Estimates for ideal, clean interfaces

Formula; Functional; Work of separation [J/m²]
TlCl(100) on MgAs₄(101); ML-estimated r²SCAN+rVV10; 0.46